Learned estimates of DFT results (not calculations)

Task: estimate the ML-DFT (r2SCAN) result for a crystalline MoWC2 electrode on a-Al2O3 (remark: a learned potential made the glass; this method failed a lab check).
Answer: Φm,eff 4.19 eV

Task: estimate the ML-DFT (r2SCAN) result for a crystalline CdAlMo2 electrode on a-HfSiO4 (remark: a learned potential made the glass; this method failed a lab check).
Answer: Φm,eff 4.08 eV

Q: What does ML-DFT (r2SCAN) give for a Pt3Mg electrode on a-ZrO2, with 7 O/nm² at the interface (remark: a learned potential made the glass; this method failed a lab check)?
A: The Φm,eff is 5.47 eV.

Q: What does ML-DFT (r2SCAN) give for a Sc3Sb electrode on a-ZrO2 (remark: a learned potential made the glass; this method failed a lab check)?
A: The Φm,eff is 3.55 eV.

Task: estimate the ML-DFT (r2SCAN) result for Re3Nb on amorphous HfO2 (remark: a learned potential made the glass; this method failed a lab check).
Answer: Φm,eff 3.91 eV

Q: What does ML-DFT (r2SCAN) give for SrTl on amorphous Al2O3 (remark: a learned potential made the glass; this method failed a lab check)?
A: The Φm,eff is 3.31 eV.

Task: estimate the ML-DFT (r2SCAN) result for a crystalline Cr3Al electrode on a-HfSiO4 (remark: a learned potential made the glass; this method failed a lab check).
Answer: Φm,eff 4.23 eV

Q: What does ML-DFT (r2SCAN) give for a crystalline Hf3MgN4 electrode on a-Al2O3 (remark: a learned potential made the glass; this method failed a lab check)?
A: The Φm,eff is 4.70 eV.

Task: estimate the ML-DFT (r2SCAN) result for largely disordered Hf3Ni on amorphous HfO2 (remark: a learned potential made the glass; this method failed a lab check).
Answer: Φm,eff 3.55 eV

Q: What does ML-DFT (r2SCAN) give for crystalline NbPtN2 on amorphous ZrO2 with 4.5 O/nm² between them (remark: a learned potential made the glass; this method failed a lab check)?
A: The Φm,eff is 4.87 eV.

Q: What does ML-DFT (r2SCAN) give for crystalline Mo3Pd on amorphous HfO2 with 2 O/nm² between them (remark: a learned potential made the glass; this method failed a lab check)?
A: The Φm,eff is 4.29 eV.

Q: What does ML-DFT (r2SCAN) give for Sr3W on amorphous ZrO2 with 7 O/nm² between them (remark: a learned potential made the glass; this method failed a lab check)?
A: The Φm,eff is 3.51 eV.

Task: estimate the ML-DFT (r2SCAN) result for a Si3Mo electrode on a-Al2O3 (remark: a learned potential made the glass; this method failed a lab check).
Answer: Φm,eff 4.13 eV

Task: estimate the ML-DFT (r2SCAN) result for a Hf3Bi electrode on a-ZrO2 (remark: a learned potential made the glass; this method failed a lab check).
Answer: Φm,eff 3.64 eV

Task: estimate the ML-DFT (r2SCAN) result for a crystalline Mo3Te electrode on a-ZrO2 (remark: a learned potential made the glass; this method failed a lab check).
Answer: Φm,eff 3.99 eV

Task: estimate the ML-DFT (r2SCAN) result for a LuOs electrode on a-HfO2 (remark: a learned potential made the glass; this method failed a lab check).
Answer: Φm,eff 3.41 eV